Machine-learning estimates, not calculations

## film of orthorhombic CsPbBr3(010) on NaCl(110)
ML-predicted r2SCAN+rVV10 results
interfacial work of separation: 0.4 J m-2

## film of PdCoO2(0001) on NiB(010)
ML-predicted r2SCAN+rVV10 results
interfacial work of separation: 4.2 J m-2

## film of Co2MnSi(111) on ZrSiS(001)
ML-predicted r2SCAN+rVV10 results
interfacial work of separation: 1.9 J m-2

## Ta(110) on Ni2Si(210) (Co2Si structure)
ML-predicted r2SCAN+rVV10 results
remark: this method has passed no lab check, and failed one on pairs that react
interfacial work of separation: 4.8 J m-2